Surrogate-model predictions for real and hypothetical materials (not calculations):

1. glassy Si0.72Ti0.28O2: ML-r²SCAN (remark: a learned potential made the glass) estimated E_gap (incl. tail states) 3.57 eV
2. orthorhombic Ba5RhAl2(001) (#65): ML-RPBE RPBE ΔE_ads(*H) -0.54 eV
3. glassy Ta0.47Te0.43Sr0.1O2.13: ML-r²SCAN+rVV10 (remark: a learned potential made the glass) density 6.41 g/cm³
4. SrGd4Pt2O10 (P-1): ML-HSE06 estimated E_gap 3.29 eV